Estimates for ideal, clean interfaces

Q: What does ML-estimated r2SCAN+rVV10 give for tetragonal Ba$_{2}$ZrO$_{4}$(001)/tetragonal Cu$_{2}$CdSiTe$_{4}$(001)?
A: The work of separation is 0.8 J/m².

Q: What does ML-estimated r2SCAN+rVV10 give for titanium disilicide (001) [Fddd]/hexagonal Y$_{5}$Ge$_{3}$(10$\bar{1}$0)?
A: The work of separation is 2.6 J/m².

Q: What does ML-estimated r2SCAN+rVV10 give for orthorhombic LaRh(001)/tetragonal InGaP$_{2}$(112) [zincblende (110)] (remark: this method failed a lab check: work of separation)?
A: The work of separation is 2.1 J/m².

Task: estimate the ML-estimated r2SCAN+rVV10 result for cubic HfRu(100)/silica(110) [I$\bar{4}$2d] (remark: this method failed a lab check: work of separation).
Answer: work of separation 3 J/m²

Task: estimate the ML-estimated r2SCAN+rVV10 result for hexagonal V$_{2}$GaC(0001)/rhombohedral sodium yttrium sulfide (10$\bar{1}$4) (remark: this method failed a lab check: work of separation).
Answer: work of separation 1.6 J/m²

Q: What does ML-estimated r2SCAN+rVV10 give for tetragonal NbPd$_{3}$(001)/hexagonal titanium(0001)?
A: The work of separation is 5 J/m².

Q: What does ML-estimated r2SCAN+rVV10 give for cubic TiTc(111)/orthorhombic tin monosulfide (100) (remark: this method failed a lab check: work of separation)?
A: The work of separation is 2.9 J/m².

Q: What does ML-estimated r2SCAN+rVV10 give for orthorhombic AuSn$_{4}$(010)/cubic lanthanum monoselenide (100)?
A: The work of separation is 1.4 J/m².

Task: estimate the ML-estimated r2SCAN+rVV10 result for orthorhombic Ru$_{5}$Si$_{3}$(110)/hexagonal Zr$_{5}$Si$_{3}$(10$\bar{1}$0).
Answer: work of separation 4.5 J/m²

Task: estimate the ML-estimated r2SCAN+rVV10 result for hexagonal lutetium(0001)/trigonal AgScSe$_{2}$(10$\bar{1}$2) (remark: this method failed a lab check: work of separation).
Answer: work of separation 2.3 J/m²

Q: What does ML-estimated r2SCAN+rVV10 give for P63/mmc Re(0001) on I41/amd WB(001)?
A: The work of separation is 5.4 J/m².

Q: What does ML-estimated r2SCAN+rVV10 give for Cmcm ZrTe5(010) on P6222 NbGe2(10-11)?
A: The work of separation is 1 J/m².